Machine-learning estimates, not calculations

ML-estimated r2SCAN+rVV10 gives cubic CdTe(100) covered by cubic Pd₁₃Te₃(100) (remark: this method failed a lab check: work of separation) a work of separation of 1.65 J/m².